Read every value below as a machine-learned estimate of what the stated method would give, not as a calculation or measurement. Some random noise has been added.

Q: What is the surrogate HSE06 binding energy (neutral pair relative to its separate neutral parts, positive if bound) for the Nb_i defect and the Y-on-Ti substitution side by side in rutile TiO2? A: 3.7 eV.
For the interfacial work of separation of the interface between Co(0001) and rock salt-type BaO(001) containing 11.8 atoms of B per square nanometre (remark: not checked against measurements), surrogate r2SCAN yields about 2.53 J/m2.
We report the surrogate HSE06 neutral complex binding energy for O on the Ge sublattice and the Ca-on-Ge substitution in adjacent positions in the SiGe (F-43m) lattice as about 3.5 eV.
Note on a substitutional Mg atom at the interface between Zr3Au (relaxed from COD 1510331) and Si(110) (remark: an idealized interface): dopant segregation energy (best interface site relative to the semiconductor interior, negative if the interface is preferred) with surrogate r2SCAN is -2.8 eV.
The surrogate HSE06 data give the binding energy for the first-neighbour pair formed by the P vacancy and N occupying one P site in zinc-blende InP (remark: all defects neutral) as 0.68 eV.
